Surrogate-model predictions

hexagonal GaN, C on Ga's site next to Y on Ga's site by ML-HSE06 => complex binding energy with E_F at the valence band's top 0.79 eV
diamond, extra K atom between lattice sites paired with N substituting for C at nearest-neighbour distance by surrogate HSE06 => binding energy (Fermi level at the valence band's top) -1.07 eV
α-Al2O3, As replacing an Al atom paired with interstitial O by ML-predicted HSE06 => complex binding energy for total charge -4 -0.27 eV
HfO2 (space group Pca21), As substituting for O in the first coordination shell of a vacant O site by estimated HSE06 => binding energy for all-neutral constituents 2.58 eV
zinc-blende GaAs (space group F-43m), one Cu atom in an interstitial position directly beside Be at a site normally held by Ga by ML-predicted HSE06 => fixed-charge binding energy for Be_Ga(-1) + Cu_i(+1) → Be_Ga–Cu_i(0) 0.53 eV
3C-SiC, Li_i defect and substitutional C on the Si site on neighbouring sites by ML-predicted HSE06 => reaction energy gain for C_Si(0) + Li_i(+1) → C_Si–Li_i(+1) 0.37 eV
HfZrO4 (space group Pc), Mg on Zr's site next to Re on Zr's site, an ordered alloy by estimated HSE06 => neutral binding energy 5.05 eV
monoclinic gallium sesquioxide, pair made of a missing Ga atom and vanadium at an interstitial site by ML-predicted HSE06 => binding energy (positive if they attract) (v_Ga(-1) + vanadium_i(+3) → v_Ga–vanadium_i(+2)) 4.22 eV
zircon, ZrSiO4, nearest-neighbor pair of Y on the Si site and a W atom occupying a Zr site by ML-estimated HSE06 => reaction energy gain for W_Zr(0) + Y_Si(-1) → W_Zr–Y_Si(-1) 0.38 eV
rutile TiO2, B_Ti-Ga_Ti complex by ML-HSE06 => binding energy of the pair in charge state +1 0.78 eV
silicon, ruthenium atom occupying a silicon site next to tellurium on the silicon site by ML-estimated HSE06 => binding energy, neutral complex from neutral partners 1.47 eV
zinc-blende AlAs, extra, interstitial hydrogen atom beside boron substituting for aluminum by estimated HSE06 => binding energy when E_F lies at the valence band's top 0.42 eV
fluorite CaF2, Re on Ca's site next to Sn on Ca's site by estimated HSE06 => binding energy (attraction positive) for Re_Ca(+1) + Sn_Ca(+2) → Re_Ca–Sn_Ca(+3) -0.19 eV
low quartz (SiO2), Ga_O-Sn_Si pair by ML-HSE06 => energy lowering upon pairing, Ga_O(+2) + Sn_Si(0) → Ga_O–Sn_Si(+2) 2.12 eV
wurtzite ZnO, Hf on Zn's site next to interstitial Be by surrogate HSE06 => binding energy with pair and constituents neutral -0.81 eV
hexagonal La2O3, Sn-on-La substitution adjacent to N at a site normally held by O by estimated HSE06 => defect-pair binding energy for N_O(-1) + Sn_La(+1) → N_O–Sn_La(0) 0.85 eV